Estimates, from a fitted model

# ML-estimated phonon thermal conductivity [W m⁻¹ K⁻¹]; ML-estimated volume per atom [Å³]
Yb0.94Fe4Sb10.863P1.207 1.40, 21.3